All results below come from a machine-learned surrogate that estimates what the named method would give; none is a calculation or measurement. Some random noise has been added.

Checked the ML-r2SCAN separation energy per unit area (after relaxation, impurity kept on the side that minimizes the energy) for the Ta(110)/HfO2(-111) (baddeleyite structure) interface after the addition of an amount of B equivalent to 1/3 ML (remark: not checked against measurements) and got about 1.5 J/m2.
For the Sc(0001)/B-ended HfB2(0001) (aluminium diboride structure) stack with C at a coverage of 0.43 ML between the layers (remark: this method has passed no lab check, and failed one on pairs that react), ML-r2SCAN+rVV10 gives the relaxed work of adhesion as 4.34 J/m².
The ML-r2SCAN result for the separation energy per unit area (after relaxation, impurity kept on the side that minimizes the energy) of the Fe(110)/rock salt-type HfC(001) junction incorporating 1.1e15 C atoms per square centimetre (remark: not checked against measurements) is about 3.49 J/m2.
With ML-r2SCAN, the relaxed separation energy per unit area for the CuZn(110)/Ni2Si(210) (Co2Si structure) boundary decorated with B at a dose of 5.6e14 cm^-2 (remark: not checked against measurements) is 2.5 J/m2.
The ML-r2SCAN value of the work of separation (relaxed separated slabs minus the joined interface, per unit area, with the impurity on its preferred side) for the Cu(111)/Ta3N5(011) (pseudobrookite structure) interface with O at 0.39 monolayer coverage (remark: not checked against measurements) is 1.5 J/m2.
For Co(0001)/quartz-type SiO2(0001) with H at 1/4 monolayer coverage between film and substrate (remark: not checked against measurements), the relaxed work of adhesion at the ML-r2SCAN level of theory is about 0.1 J/m2.
ML-r2SCAN work of separation (relaxed separated slabs minus the joined interface, per unit area, with the impurity on its preferred side) for an interface holding S at 0.76 monolayer coverage between Ir(111) and spinel-type ZnAl2O4(001) (remark: not checked against measurements): about 0.06 J/m2.
Evaluating the work of separation for the Al(001)/VN(001) (rock salt structure) interface with an amount of C equivalent to 1/2 ML (remark: this method has passed no lab check, and failed one on pairs that react) with ML-r2SCAN+rVV10 gives 1.0 J/m2.
Within the ML-r2SCAN approximation, the work of separation (relaxed separated slabs minus the joined interface, per unit area, with the impurity on its preferred side) for the Ag(111)/B-ended aluminium diboride-type TiB2(0001) interface with O at 7.2 atoms per nm² (remark: not checked against measurements) takes the value about 0.82 J/m2.
In this work, the relaxed film-substrate work of separation for an interface holding 9.2 N atoms per square nanometre between Ir(111) and baddeleyite-type HfO2(111) (remark: not checked against measurements) at the ML-r2SCAN level is about 0.4 J/m2.
Property: relaxed film-substrate work of separation; system: the Hf(0001)/polar orthorhombic hafnia-type ZrO2(210) interface with 9.5 atoms of Cl per square nanometre (remark: this method failed a lab check: a work of adhesion's change between two substrates); ML-r2SCAN+rVV10 value: about 0.5 J/m².
Based on ML-r2SCAN, the relaxed work of separation (impurity left on the energetically preferred surface) for the interface between Mo(110) and NbB(111) (CrB structure) containing an amount of N equivalent to 1/3 ML (remark: not checked against measurements) is estimated at 3.7 J/m².
Turning to Sn(100) on Al2O3(100) (β-gallia structure) with 1.30 ML of Si where the two meet (remark: not checked against measurements), the ML-r2SCAN relaxed separation work amounts to about 0.0 J/m2.
For a system consisting of the Na(110)/polar orthorhombic hafnia-type ZrO2(210) stack with 6.9 atoms of O per square nanometre between the layers (remark: this method failed a lab check: a work of adhesion's change between two substrates), the ML-r2SCAN+rVV10 relaxed work of adhesion is 0.7 J/m².
